a-ZrO<sub>2</sub>/AuOs interface; ML-r2SCAN meta-GGA (remark: a learned potential made the glass); work of separation with slabs frozen at the interface geometry 0.6 J m⁻²